Values estimated by a neural network for materials that may not exist:

ML-r²SCAN run on TiCo2Pt (P4/mmm, tetragonal) finished: hydrostatic bulk modulus = 202 GPa